Surrogate-model predictions

With ML-predicted HSE06, we obtain for the Na_i defect next to the Bi_C substitutional defect in 3C-SiC (remark: shallow levels aren't counted) a transition level above valence band (+2/+1) of 1.66 eV.
Calculations on a complex of Te on the Si site and a Cr interstitial in silicon with ML-HSE06 (remark: shallow levels aren't counted) yield a +2/+1 level relative to the VBM of 0.47 eV.